Predictions of a model fitted to DFT for known or invented materials:

When CaAgScSe3 (Cmcm, No. 63) is calculated with ML-r2SCAN+rVV10, the electron effective mass is 0.96 m0. When SrPbAl4O8 (Imm2) is calculated with ML-DFT-r2SCAN, the predicted band gap Eg is 4.62 eV. We ran ML-DFT-HSE06 on RbNaGeO3 (C2/c, No. 15) and found that its clamped-ion dielectric permittivity ε(∞) is 2.66. We ran ML-DFT-r2SCAN on a neutral Ba vacancy in Ag2BaSnS4 (Pmn21) (Ba-rich) and found that its formation energy is 6.45 eV. We ran ML-DFT-r2SCAN on the (112) surface of SrCaLa (P4/nmm) and found that its E_vac − EF is 2.81 eV. We ran ML-DFT-r2SCAN on ScSiO3 (C2/c, No. 15) and found that its εs is 10.5. When Zn2B6O9F3(NO3) (P1) is calculated with ML-r2SCAN+U+rVV10, the formation energy is -2.24 eV atom⁻¹. We ran ML-HSE06 + SOC on In0.4375Ga0.5625As/InAs0.5625P0.4375 on In0.6875Al0.3125As(110) (remark: this method failed a lab check) and found that its Ec(InAs0.5625P0.4375) - Ec(In0.4375Ga0.5625As) is 0.18 eV. When NiMo glass (atomic ratio Ni:Mo = 76:24) is calculated with ML-DFT-r2SCAN (remark: a learned potential made the glass; the modulus is about 15% above a fully relaxed glass's), the tensile modulus is 146 GPa. We ran ML-DFT-r2SCAN on Tl2(IO3)3 (P4/nmm, No. 129) and found that its valence-band hole effective mass is 4.1 m0. When rhombohedral CuRhO2 (11-20) on a cubic Ag2O (110) substrate is calculated with ML-r2SCAN+rVV10 with HSE06 band edges, the Ev(CuRhO2) - Ev(Ag2O) is -0.01 eV. We ran ML-DFT-r2SCAN on MgRhB (P4_2/nmc, No. 137) and found that its G is 81 GPa. We ran ML-DFT-r2SCAN on HfB2O5 (C2/c) and found that its predicted band gap Eg is 5.43 eV. When V_O migration in Bi6NbO12 (R-3, No. 148) (path: the easiest) is calculated with ML-r2SCAN on a learned potential's paths, the diffusion energy barrier is 0.86 eV. We ran ML-DFT-r2SCAN on Mg3Al6Zn15Ga4 (P-1, No. 2) and found that its formation energy is 0.03 eV atom⁻¹. When Li2Pb3PuS6 (C2/m, No. 12) is calculated with ML-DFT-r2SCAN, the εs is 51.2.